Properties predicted by machine learning:

With ML-r²SCAN, we obtain for a stack with Nb oxide between amorphous SiO2 and amorphous HfO2 at a coverage of 10.9×10¹⁴ cations/cm² (remark: a learned potential made the glass; this method failed a lab check; the HfO2 is largely crystalline) a Vth change of -0.238 V.

With ML-r2SCAN+D3, we obtain for a-As0.58Se0.28Ga0.05Te0.05Si0.04 (remark: a learned potential made the glass) a ΔEf of -0.03 eV atom⁻¹.

Calculations on In0.4375Ga0.5625As0.625P0.375/InxGa1−xAs (x = 0.75) on GaAs0.8125Sb0.1875(110) with ML-HSE06 with spin–orbit coupling (remark: this method failed a lab check) yield a valence band offset (first layer relative to the second layer) of -0.36 eV.

Calculations on the 1L-WSe2/Nd2O3 interface with ML-r2SCAN with hybrid band edges (remark: a learned potential made the glass; this method failed a lab check; 4f levels left out) yield a conduction band offset (barrier for electrons) of 2.74 eV.

With ML-HSE, we obtain for Cs3BiTe3 (space group P213, #198) a predicted VBM–CBM gap of 2.26 eV.

Calculations on amorphous aluminum boron zirconium oxynitride (B/(Al+B+Zr) = 0.37, Zr/(Al+B+Zr) = 0.04, N/(N+O) = 0.23) with ML-r2SCAN+rVV10 (remark: a learned potential made the glass) yield a density of 2.89 g/cm³.

Calculations on La0.5Bi0.5Sc0.25Lu0.75O3/Sr0.5Pb0.5Zr0.25Hf0.75O3 on SrZr0.75Sn0.25O3(001) with an ML model of a dielectric-dependent hybrid with spin–orbit coupling (remark: this method failed a lab check) yield a conduction band offset (second layer relative to the first layer) of 0.35 eV.

With ML-r²SCAN, we obtain for neutral Va_Zn in ZnGeTeO6 (space group P-6c2, #188) (Zn-rich) an E_f of 7.76 eV.

With ML-r²SCAN, we obtain for Ba on AlN(000-1) an interfacial energy γ of 1.53 J/m^2.

With ML-r2SCAN and r2SCAN+rVV10, we obtain for Ga10Ag10Se5S9O6 (space group C2, #5) a low-frequency dielectric constant of 10.6.

Calculations on the (010) surface of Ca2HfO4 (space group Pbca) with ML-RPBE yield a RPBE adsorption energy of OH of 0.82 eV.

With an ML model of the study of adsorption in HSE06 (starting from r2SCAN's structures), we obtain for a (-111) slab of CoNi7Si8 (space group P-1, #2) a hybrid-DFT (HSE06) adsorption energy for *Cl of -1.49 eV.

With ML-HSE, we obtain for CdY2O4 (space group Pbcn, #60) (remark: without LO-TO splitting) a highest optical phonon frequency at Γ of 632 cm⁻¹.

Calculations on Rb vacancy in RbAlSi3O8 (space group P6322) with ML-r2SCAN with HSE06 band edges (remark: further charges may be stable) yield a charge-state transition level (0/-1) referenced to the VBM of 1.54 eV.

Calculations on amorphous Ga17Si8Se56S19 with an ML model of a learned potential yield a density of 3.69 g/cm³.

Calculations on LiBi2IrO6 (space group P21/c, #14) with ML-r²SCAN yield a mh of 2.26 m_e.